ML estimates for materials that may not exist.

ML-r²SCAN+rVV10 with HSE06 band edges gives 1L Bi<sub>2</sub>Se<sub>3</sub> supported on IrO<sub>2</sub>(110) (remark: this method failed a lab check) an n-type Schottky barrier of -0.23 eV.